Machine-learning estimates for real and hypothetical materials:

Calculations on Fe3Si/Si(110), with N segregated at the interface with ML-r2SCAN yield a specific interfacial energy of 1.6 J/m2.
With ML-r2SCAN+rVV10, we obtain for amorphous Mo0.8Si0.15O0.05 (ρ = 2.901 g/cm³) (remark: a learned potential made the glass) a per-atom formation energy of 0.2 eV/atom.